Machine-learning estimates, not calculations

Crystal & Method & Remark & Work of separation [J/m²] \\
\hline
rock-salt InTe(111)/tetragonal NiF$_{2}$(110) interface & estimated r2SCAN+rVV10 & this method failed a lab check: work of separation & 0.45 \\